Machine-learning estimates, not calculations

Cmc21 Gd3GaO6(110) on P42/nmc HfO2(001); estimated r2SCAN+rVV10; ideal work of separation (W_sep) 1.6 J m⁻²
Pm-3m NdCd(111)/Pm-3m TbHg(110) interface; estimated r2SCAN+rVV10; ideal work of separation (W_sep) 2.24 J m⁻²
I4_1/amd MoB(001)/C2/m TaAs2(20-1) interface; estimated r2SCAN+rVV10; ideal work of separation (W_sep) 2.29 J m⁻²
Fm-3m Al(100)/P6_3/mmc ScTe(10-10) interface; estimated r2SCAN+rVV10; ideal work of separation (W_sep) 0.57 J m⁻²
Fm-3m ThN(100)/P6/mmm BaAg5(11-21) interface; estimated r2SCAN+rVV10; ideal work of separation (W_sep) 1.53 J m⁻²
P4_2/mnm CoGa3(100)/Fm-3m TiN(100) interface; estimated r2SCAN+rVV10; ideal work of separation (W_sep) 1.62 J m⁻²
Cmcm VB(010) on Fm-3m PbS(110); estimated r2SCAN+rVV10 (remark: this method failed a lab check: work of separation); ideal work of separation (W_sep) 2.15 J m⁻²
Cc Cu2SiSe3(010)/P2_1/m In6S7(101) interface; estimated r2SCAN+rVV10; ideal work of separation (W_sep) 0.44 J m⁻²
Cmcm NbB(001) on C2/m Ga2O3(100); estimated r2SCAN+rVV10 (remark: this method failed a lab check: work of separation); ideal work of separation (W_sep) 1.67 J m⁻²
Fd-3m LaMg2(100)/C2/m Ni3Sn4(001) interface; estimated r2SCAN+rVV10; ideal work of separation (W_sep) 2.1 J m⁻²
film of Ta(110) on MgWO4(−111) (wolframite type); estimated r2SCAN+rVV10 (remark: this method failed a lab check: a work of adhesion's change between two substrates); separation work 2.22 J m⁻²
R-3 BaSnF6(10-10)/I4_1/a CaZnF4(001) interface; estimated r2SCAN+rVV10; ideal work of separation (W_sep) 0.8 J m⁻²